SiO2(001) (α-cristobalite structure) with a Sc(0001) overlayer
functional: ML-r²SCAN+rVV10 with HSE06 band edges
electron barrier height: 2.38 eV

TiO2(001) (anatase structure) with an AgMg(110) overlayer
functional: ML-r²SCAN+rVV10 with HSE06 band edges
electron barrier height: 0.04 eV

Sc2Si2O7(110) (thortveitite structure) with a La(001) overlayer
functional: ML-r²SCAN+rVV10 with HSE06 band edges
electron barrier height: 1.14 eV

ZnTiO3(0001) (ilmenite structure) with a Ti(0001) overlayer
functional: ML-r²SCAN+rVV10 with HSE06 band edges
electron barrier height: 0.71 eV

YPO4(100) (zircon structure) with an Ag(111) overlayer
functional: ML-r²SCAN+rVV10 with HSE06 band edges
electron barrier height: 3.57 eV

YVO4(100) (zircon structure) with a W(110) overlayer
functional: ML-r²SCAN+rVV10 with HSE06 band edges
electron barrier height: 0.39 eV

Ti-terminated PbTiO3(100) (tetragonal perovskite structure) with a Re(0001) overlayer
functional: ML-r²SCAN+rVV10 with HSE06 band edges
electron barrier height: 0.62 eV

Ga(010) on ZnAl2O4(001) (spinel structure)
functional: ML-r²SCAN+rVV10 with HSE06 band edges
electron barrier height: 2.58 eV

Pb-terminated PbTiO3(100) (tetragonal perovskite structure) with a Mg(0001) overlayer
functional: ML-r²SCAN+rVV10 with HSE06 band edges
electron barrier height: 0.75 eV

Ga2O3(01−12) (corundum structure) with a Rh(001) overlayer
functional: ML-r²SCAN+rVV10 with HSE06 band edges
electron barrier height: 1.62 eV

KBr(001) (rock salt structure) with a Pb(111) overlayer
functional: ML-r²SCAN+rVV10 with HSE06 band edges
electron barrier height: 2.46 eV

InTaO4(−111) (wolframite structure) with a Tl(0001) overlayer
functional: ML-r²SCAN+rVV10 with HSE06 band edges
electron barrier height: 1.86 eV

La(001) on ZrO2(110) (polar orthorhombic hafnia structure)
functional: ML-r²SCAN+rVV10 with HSE06 band edges
electron barrier height: 1.00 eV

SrO-terminated SrTiO3(001) (cubic perovskite structure) with a RuAl(110) overlayer
functional: ML-r²SCAN+rVV10 with HSE06 band edges
electron barrier height: 0.70 eV

KTaO3(110) (cubic perovskite structure) with a Cu3Au(111) overlayer
functional: ML-r²SCAN+rVV10 with HSE06 band edges
electron barrier height: -0.29 eV

Ir(111) on LiNbO3(11−20) (lithium niobate structure)
functional: ML-r²SCAN+rVV10 with HSE06 band edges
electron barrier height: 1.45 eV

Ga2O3(010) (β-gallia structure) with a Cu(111) overlayer
functional: ML-r²SCAN+rVV10 with HSE06 band edges
electron barrier height: 1.35 eV

Pt(111) on ZrO2-ended BaZrO3(001) (cubic perovskite structure)
functional: ML-r²SCAN+rVV10 with HSE06 band edges
electron barrier height: 2.50 eV

SiC(11−20) (4H structure) with a Ru(0001) overlayer
functional: ML-r²SCAN+rVV10 with HSE06 band edges
electron barrier height: 1.61 eV

W(110) on Sr-ended SrSnO3(010) (orthorhombic perovskite structure)
functional: ML-r²SCAN+rVV10 with HSE06 band edges
electron barrier height: -0.17 eV

LiYF4(101) (scheelite structure) with an Ir(111) overlayer
functional: ML-r²SCAN+rVV10 with HSE06 band edges
electron barrier height: 5.00 eV

Li2SiO3(100) (lithium metasilicate structure) with a CoAl(110) overlayer
functional: ML-r²SCAN+rVV10 with HSE06 band edges
electron barrier height: 3.39 eV

LiGaO2(100) (β-NaFeO2 structure) with a RuAl(110) overlayer
functional: ML-r²SCAN+rVV10 with HSE06 band edges
electron barrier height: 1.55 eV

Ni(111) on BaSO4(100) (baryte structure)
functional: ML-r²SCAN+rVV10 with HSE06 band edges
electron barrier height: 3.33 eV

HfO2(111) (baddeleyite structure) with an Al3Sc(111) overlayer
functional: ML-r²SCAN+rVV10 with HSE06 band edges
electron barrier height: 1.39 eV

Pd(001) on HfO2(210) (polar orthorhombic hafnia structure)
functional: ML-r²SCAN+rVV10 with HSE06 band edges
electron barrier height: 3.30 eV

MgSiN2(010) (β-NaFeO2 structure) with a Pd(111) overlayer
functional: ML-r²SCAN+rVV10 with HSE06 band edges
electron barrier height: 3.35 eV

LaGaO3(120) (orthorhombic perovskite structure) with an Au(001) overlayer
functional: ML-r²SCAN+rVV10 with HSE06 band edges
electron barrier height: 2.91 eV

ZrO2-terminated BaZrO3(001) (cubic perovskite structure) with a RuAl(110) overlayer
functional: ML-r²SCAN+rVV10 with HSE06 band edges
electron barrier height: 1.72 eV

CaTiO3(100) (orthorhombic perovskite structure) with a Zn(0001) overlayer
functional: ML-r²SCAN+rVV10 with HSE06 band edges
electron barrier height: 0.19 eV

TeO2(101) (paratellurite structure) with a Fe(110) overlayer
functional: ML-r²SCAN+rVV10 with HSE06 band edges
electron barrier height: 1.82 eV

Sc2Si2O7(110) (thortveitite structure) with an AgMg(110) overlayer
functional: ML-r²SCAN+rVV10 with HSE06 band edges
electron barrier height: 1.32 eV